Machine-learning estimates, not calculations

orthorhombic Ca3Ti2O7 (100) on a hexagonal CuScO2 (11-20) substrate was studied in ML-estimated r2SCAN+rVV10, where its interfacial work of separation equals 1.59 J m⁻².

Within ML-estimated r2SCAN+rVV10, Fm-3m TiC(100) on P4/mbm Mo3B2(100) is found to have an interfacial work of separation of 4.31 J m⁻².

Within ML-estimated r2SCAN+rVV10, trigonal HfTe2 (0001) on a tetragonal Nb3B2 (100) substrate is found to have an interfacial work of separation of 1.58 J m⁻².

Within ML-estimated r2SCAN+rVV10, hexagonal V2AlC (0001) on an orthorhombic LaGaO3 (110) substrate (remark: this method failed a lab check: work of separation) is found to have an interfacial work of separation of 2.98 J m⁻².

rhombohedral Ni3Se2 (01-12) on a cubic LaPb3 (100) substrate was studied in ML-estimated r2SCAN+rVV10, where its interfacial work of separation equals 1.11 J m⁻².

P4/mmm PdHg(101) on I4/m CsAgO(110) was studied in ML-estimated r2SCAN+rVV10 (remark: this method failed a lab check: work of separation), where its interfacial work of separation equals 0.59 J m⁻².

tetragonal Sn (110) on an orthorhombic SrCaGe (001) substrate was studied in ML-estimated r2SCAN+rVV10 (remark: this method failed a lab check: work of separation), where its interfacial work of separation equals 1.48 J m⁻².

Within ML-estimated r2SCAN+rVV10, cubic ZrB12 (110) on a cubic HfMo2 (110) substrate is found to have an interfacial work of separation of 6.11 J m⁻².

Within ML-estimated r2SCAN+rVV10, monoclinic TaSe3 (10-2) on a cubic RbBr (100) substrate (remark: this method failed a lab check: work of separation) is found to have an interfacial work of separation of 0.21 J m⁻².

Within ML-estimated r2SCAN+rVV10, R-3m RbTmO2(10-14) on P63mc CuI(11-20) is found to have an interfacial work of separation of 0.56 J m⁻².

Within ML-estimated r2SCAN+rVV10, cubic RbF (100) on a cubic InAs (100) substrate is found to have an interfacial work of separation of 0.4 J m⁻².

Within ML-estimated r2SCAN+rVV10, Im-3m Nb(111) on Pa-3 CuS2(100) is found to have an interfacial work of separation of 5.06 J m⁻².

Within ML-estimated r2SCAN+rVV10, Pm-3m SrMg(100) on Fm-3m NdSb(100) is found to have an interfacial work of separation of 1.04 J m⁻².

a film of AgMg (110) on Sr2TiO4 (001) was studied in ML-estimated r2SCAN+rVV10 (remark: this method failed a lab check: a work of adhesion's change between two substrates), where its interfacial work of separation equals 0.95 J m⁻².

Pm-3m ZrIr3(100) on Pm-3m ZrRh3(111) was studied in ML-estimated r2SCAN+rVV10, where its interfacial work of separation equals 4.93 J m⁻².

Within ML-estimated r2SCAN+rVV10, Fd-3m LaRu2(110) on Pm-3m TbMg(110) is found to have an interfacial work of separation of 3.07 J m⁻².

Within ML-estimated r2SCAN+rVV10, tetragonal NbTe4 (111) on a cubic ThN (111) substrate is found to have an interfacial work of separation of 2.28 J m⁻².

orthorhombic LaAsTe (001) on a tetragonal PrOCl (001) substrate was studied in ML-estimated r2SCAN+rVV10, where its interfacial work of separation equals 0.6 J m⁻².

cubic Na (110) on a cubic ZrB12 (110) substrate was studied in ML-estimated r2SCAN+rVV10, where its interfacial work of separation equals 1.68 J m⁻².

a film of RuAl (110) on Sr2TiO4 (001) was studied in ML-estimated r2SCAN+rVV10 (remark: this method failed a lab check: a work of adhesion's change between two substrates), where its interfacial work of separation equals 0.98 J m⁻².

hexagonal Ti2GaC (0001) on a trigonal CaZn2P2 (0001) substrate was studied in ML-estimated r2SCAN+rVV10 (remark: this method failed a lab check: work of separation), where its interfacial work of separation equals 2.9 J m⁻².

hexagonal InN (10-10) on a rhombohedral CuInO2 (01-12) substrate was studied in ML-estimated r2SCAN+rVV10, where its interfacial work of separation equals 1.55 J m⁻².

Fm-3m Rh(111) on P3221 SiO2(10-11) was studied in ML-estimated r2SCAN+rVV10 (remark: this method failed a lab check: work of separation), where its interfacial work of separation equals 2.3 J m⁻².

Within ML-estimated r2SCAN+rVV10, rhombohedral InBO3 (10-14) on a SiO2 (100) [I-42d] substrate is found to have an interfacial work of separation of 2.1 J m⁻².

Within ML-estimated r2SCAN+rVV10, rhombohedral Ni3C (01-12) on a cubic ScAl3 (111) substrate is found to have an interfacial work of separation of 4.09 J m⁻².

cubic ThRh3 (100) on a tetragonal HfH2 (101) substrate was studied in ML-estimated r2SCAN+rVV10, where its interfacial work of separation equals 4.32 J m⁻².

rhombohedral Sb (0001) on a hexagonal Ru (10-10) substrate was studied in ML-estimated r2SCAN+rVV10, where its interfacial work of separation equals 2.39 J m⁻².

P4/nmm TaMoN(001) on I-42m V3S(100) was studied in ML-estimated r2SCAN+rVV10, where its interfacial work of separation equals 2.39 J m⁻².

Within ML-estimated r2SCAN+rVV10, hexagonal LaSeF (10-10) on a monoclinic HfO2 (10-1) substrate is found to have an interfacial work of separation of 0.89 J m⁻².

Within ML-estimated r2SCAN+rVV10, a film of CuZn (110) on C-ended Ti3AlC (111) (remark: this method has passed no lab check, and failed one on pairs that react) is found to have an interfacial work of separation of 3.05 J m⁻².

I41/amd YSi2(001) on Amm2 BaTiO3(100) was studied in ML-estimated r2SCAN+rVV10 (remark: this method failed a lab check: work of separation), where its interfacial work of separation equals 1.61 J m⁻².

Within ML-estimated r2SCAN+rVV10, Im-3m Li(100) on Pm-3m TbZn(100) is found to have an interfacial work of separation of 1.77 J m⁻².